Estimates, from a fitted model

# ML-estimated κ_L [W/(m K)]; ML-estimated Debye temperature [K]; ML-estimated enthalpy of formation from the elements [eV per atom]; ML-estimated shear modulus [gigapascals]
GaSbIn2S6: 1.31, 230, -0.65, 18.3
InAs0.24Sb0.76: 6.7, 210, -0.17, 23.6
TiCo0.95Ir0.05Te: 4.81, 320, -0.56, 51
YbC2Ru3: 11.0, 360, -0.24, 89
SrCu2Te2: 1.03, 190, -0.81, 17.3
CeCo4P12: 12.9, 620, -0.64, 112
BaNa2Te2: 2.03, 190, -1.46, 14.2
CdCuAs: 1.32, 220, -0.09, 25.9
Mg2ZnAs2: 1.88, 330, -0.60, 32.1
CeBe2Sb2 (P-3m1, no. 164): 8.1, 270, -0.50, 38.3
Mn1.71Fe1.29P: 8.2, 470, -0.45, 85
ErTmSb: 3.96, 230, -1.01, 40.6
NiGeS3: 8.4, 270, -0.51, 24.0
MnTl3Sb3S7: 0.64, 170, -0.45, 14.0
ScNi4Al: 8.3, 440, -0.54, 72
Cr3Cu7: 6.2, 350, 0.09, 52
TbIS: 2.06, 170, -2.07, 14.0
Yb0.1AgBi0.9S2 (Fm-3m, no. 225): 0.51, 180, -0.37, 17.9
ZnGaPO: 17.0, 410, -1.20, 52
Lu2TeS (P6_3/mmc, no. 194): 5.7, 240, -1.74, 45.0
CuBiSeTe: 0.88, 170, -0.26, 18.0
Re7Al3: 14.9, 390, -0.25, 139
VCuSe2: 2.23, 240, -0.65, 32.8
Sc4FSe2: 4.99, 350, -1.87, 43.2
SrMg2Mn2 (P-3m1, no. 164): 4.20, 270, 0.01, 22.0
SiAsTe3: 0.97, 190, -0.11, 15.5
Cu0.28Ag0.72InTe2: 1.43, 170, -0.30, 15.7
Ca0.4Ba0.6Mn2P2: 3.56, 340, -0.90, 37.0
Sr5Al2Ga6 (Pbam, no. 55): 1.98, 270, -0.45, 27.2
Ca0.92Ni3.85Pt0.15Sb12.04: 1.81, 260, -0.27, 42.4
K2LiP2: 1.34, 300, -0.62, 14.6
ScFeSn: 6.3, 330, -0.46, 51